A fitted model's guesses for possibly hypothetical materials:

We ran ML-r2SCAN with HSE06 band edges on an ErH₂/InAlP₂(001) Schottky contact (remark: this method failed a lab check; 4f levels left out) and found that its electron barrier height is 0.76 eV.
We ran ML-r2SCAN on Li₅Au₂H₉ (I4/mcm) and found that its static dielectric constant κ is 21.7.
When a (111̄) slab of Ni₁₉Ge₁₂ (C2) is calculated with ML-r2SCAN, the surface formation energy is 1.52 J m⁻².
We ran ML-HSE06 on amorphous Si-Al-Ta-Mg-O-N (cation ratio Si:Al:Ta:Mg = 44:38:10:8, N/(N+O) = 0.2) (remark: a learned potential made the glass) and found that its predicted energy gap including band tails is 4.24 eV.
When the junction between GaSb and In₀.₈₁₂₅Al₀.₁₈₇₅As₀.₈₇₅Sb₀.₁₂₅ on Zn₀.₀₆₂₅Cd₀.₉₃₇₅Te(110) is calculated with ML-HSE06 + spin-orbit coupling (remark: this method failed a lab check), the conduction band offset (second layer relative to the first layer) is -0.61 eV.
When the (01-11) surface of Zn9Ga4B4N14 (P321) is calculated with ML-r2SCAN, the surface formation energy is 1.30 J m⁻².
When In0.375Al0.0625Ga0.5625P/Al0.5625Ga0.4375As on GaAs(110) is calculated with ML-HSE06 + spin-orbit coupling (remark: this method failed a lab check), the conduction band offset (second layer relative to the first layer) is 0.09 eV.
When amorphous Al56Hf23B12Ti9 oxide is calculated with ML-r2SCAN (remark: a learned potential made the glass), the static dielectric constant is 11.5.
When amorphous Al53Hf30Pb17 oxide is calculated with ML-r2SCAN+rVV10 (remark: a learned potential made the glass), the ΔE_f is -3.14 eV atom⁻¹.
We ran ML-r2SCAN+D4 on Ge₂Se₃ (R3̄m) and found that its incompressibility is 38.0 GPa.
When Al(111) on NiSi(011) (MnP structure) is calculated with ML-r2SCAN+rVV10 (remark: this method failed a lab check), the work of separation is 2.27 J m⁻².
When V-doped Ru at 400 K is calculated with ML-r2SCAN, the free energy change per solute atom on segregation from the bulk to grain boundaries is -0.18 eV.
When K on Ba's site in Ba2SiSe4 (P21/m) is calculated with ML-r2SCAN+rVV10 with HSE06 band edges (remark: further charges may be stable), the (0/1-) thermodynamic transition level above the valence band edge is 0.57 eV.
When amorphous Ta₀.₅₄La₀.₂₅Hf₀.₂₁Ox is calculated with ML-r2SCAN (remark: a learned potential made the glass), the static dielectric constant is 20.0.
When a TiAl/AlN(0001̄) Schottky contact is calculated with ML-r2SCAN with HSE06 band edges (remark: this method failed a lab check), the electron barrier height is 1.19 eV.
We ran ML-r2SCAN on TlGaTe2 (C2) (at 300 K) and found that its lattice thermal conductivity κ_pure of isotopically pure material is 0.42 W/mK.
We ran ML-r2SCAN+U on MgFe₄P₁₂O₃₆ (P1) and found that its E_f is -2.34 eV atom⁻¹.
When 6H SiC(0001)A on Fm-3m BaS(100) is calculated with ML-r2SCAN+rVV10 (remark: this method failed a lab check), the work of separation is 1.50 J m⁻².
We ran ML-r2SCAN+rVV10 on amorphous Al-Sr-Hf-O-N (cation ratio Al:Sr:Hf = 46:36:18, N/(N+O) = 0.46) (remark: a learned potential made the glass) and found that its density ρ is 4.92 g/cm^3.
We ran ML-r2SCAN+rVV10 on a (101̄) slab of Ag₂AuAlF₆ (C2/m) and found that its surface formation energy is 0.54 J m⁻².
We ran ML-r2SCAN on Tl₆WO₁₂ (Pc) (temperature: 300) and found that its isotopically pure average lattice thermal conductivity at room temperature (r2SCAN, BTE) is 1.55 W/mK.
When amorphous InTaSiOx (In:Ta:Si = 84:11:5) is calculated with ML-r2SCAN (remark: a learned potential made the glass), the static dielectric constant is 16.7.
When the cubic YAg(110)/orthorhombic PbZrO₃(001) interface is calculated with ML-r2SCAN+rVV10 (remark: this method failed a lab check), the work of separation is 2.16 J m⁻².
We ran ML-r2SCAN+rVV10 on a (010) slab of MnIrBi₃ (Cmmm) and found that its vacuum work function is 3.93 eV.